Rough figures, taken from calculations and perturbed at random.

The value we adopt for the approximate r²SCAN+rVV10 work of separation of tetragonal MoO2(001) on a cubic TaN(100) substrate is 2.3 J/m².
At the approximate r²SCAN+rVV10 level, the work of separation for hexagonal YGa2(0001) on a tetragonal ZrSiSe(001) substrate is 1.6 J/m².
The approximate r²SCAN+rVV10 number for the work of separation of cubic GeTe(100) on a tetragonal AlGaAs2(100) [zincblende (110)] substrate is about 0.3 J/m².
In this work, the work of separation for hexagonal PtSb(10-10) on a cubic Li2O(111) substrate (remark: this method failed a lab check: work of separation) at the approximate r²SCAN+rVV10 level is 0.69 J/m².
With approximate r²SCAN+rVV10, the work of separation for tetragonal AgInSe2(101) on a tetragonal AuBr(001) substrate is 0.06 J/m².
Note that the approximate r²SCAN+rVV10 work of separation for tetragonal BaO2(001) on an orthorhombic Ca2Ga2O5(110) substrate is about 0.65 J/m².
Our approximate r²SCAN+rVV10 estimate of the work of separation for orthorhombic LaRhO3(100) on an orthorhombic Bi2SiO5(110) substrate is 1.57 J/m².
The work of separation obtained with approximate r²SCAN+rVV10 for Nb-terminated Nb2AlC(0001) (211 MAX structure) covered by Pb(001) is about 2.40 J/m².
Estimated work of separation for trigonal CaMg2Sb2(0001) on an orthorhombic La3TaO7(110) substrate (approximate r²SCAN+rVV10): about 1.56 J/m².
